crystal & functional & remark & work of separation W$_{sep}$ [J m-2] \\
\hline
monoclinic ZnV$_2$O$_6$(001) on cubic TiN(100), fit 2 & ML-r2SCAN+rVV10 & this method failed a lab check & 1.5 \\
hexagonal Co(10$\bar{1}$0) on cubic HfN(100) & ML-r2SCAN+rVV10 & this method failed a lab check & 3.1 \\
Pm-3m LaPb3(110) on 6H SiC(0001)B & ML-r2SCAN+rVV10 & this method failed a lab check & 2.5 \\
P21/m Bi2In4S9(001) on I41md NbP(001) & ML-r2SCAN+rVV10 & this method failed a lab check & 2.8 \\
WC-type ZrTe(10$\bar{1}$0) on monoclinic HgCdO$_2$(010), fit 3 & ML-r2SCAN+rVV10 & this method failed a lab check & 0.5 \\
tetragonal NbRu(110) on orthorhombic perovskite BaTiO$_3$(100) & ML-r2SCAN+rVV10 & this method failed a lab check & 2.8 \\
tetragonal AgLaOS(001) on rhombohedral CsICl$_2$(01$\bar{1}$2) & ML-r2SCAN+rVV10 & this method failed a lab check & 0.5 \\
zircon-type CaCrO$_4$(100) on hexagonal MoSe$_2$(0001) & ML-r2SCAN+rVV10 & this method failed a lab check & 0.3 \\